Compound & Space group & Case & Functional & Remark & Result \\
\hline
amorphous Sb96Sc4 oxynitride with 13% N & - & - & an ML model of a learned potential & - & mass density ρ$_m$ 4.92 g/cm^3 \\
ZrBa$_3$ & Pm$\bar{3}$m & (110) surface & ML-r²SCAN & - & E$_{vac}$ − E$_F$ 2.29 eV \\
Ga$_2$TaO$_5$ & P2$_1$/c & - & ML-r2SCAN+U & - & m$_e$* 1.87 m_0 \\
Mg$_2$V$_2$O$_7$ & P2$_1$/c & lithium on the magnesium site, in the growth that favours it most & ML-r2SCAN with HSE06 band edges & further charges may be stable & defect formation energy with E$_F$ halfway between the VBM and CBM 0.80 eV \\
KDyO2 & R-3m & - & ML-r²SCAN & - & effective mass of holes 2.25 m_0 \\
Sc5CoTe8 & P-1 & - & ML-HSE & - & estimated E$_{gap}$ 0.47 eV \\
Pb in Ru at 650 K & - & - & ML-r²SCAN & - & GB segregation free energy -1.01 eV \\
SiYON glass (30.4 at.% Si, 9.6 at.% Y, 30 at.% O and 30 at.% N) & - & - & ML-r²SCAN & a learned potential made the glass & zero-frequency dielectric constant 10.0 \\
aluminum tantalum hafnium oxide glass (Al$_{0.78}$Ta$_{0.12}$Hf$_{0.1}$O$_{1.67}$) & - & - & ML-r2SCAN with HSE06's shift & a learned potential made the glass; this method failed a lab check & estimated optical gap E$_{opt}$ from Tauc extrapolation 5.21 eV \\
Ca & Im-3m & dilute Au solute & ML-r²SCAN & - & solution energy relative to the elemental solute -0.92 eV \\
LaYO$_3$/BiIn$_{0.5}$Y$_{0.5}$O$_3$ heterostructure grown on SrHf$_{0.75}$Ti$_{0.25}$O$_3$(001) & - & - & an ML model of a dielectric-dependent hybrid with spin–orbit coupling & this method failed a lab check & conduction-band offset (BiIn$_{0.5}$Y$_{0.5}$O$_3$ minus LaYO$_3$) -2.34 eV \\
Ba$_5$SrCa$_5$ & P$\bar{6}$m2 & - & ML-r²SCAN & - & modulus of rigidity (G) 6.3 GPa \\
YTi6N9 & P2/m & (11-1) surface & ML-r²SCAN & - & ionisation energy 4.77 eV \\
Sr2Zn3O5 & Ama2 & - & ML-PBEsol+U & - & total (electronic + ionic) dielectric constant 13.3 \\
Ge-Hf-La glass (20 at.% Hf and 19 at.% La, balance Ge) & - & - & ML-r²SCAN & a learned potential made the glass; the modulus is about 15% above a fully relaxed glass's & elastic modulus 73 GPa \\
F$_4$Cu$_4$GaIn$_7$ & P$\bar{4}$3m & - & ML-r²SCAN & - & modulus of rigidity (G) 22.1 GPa \\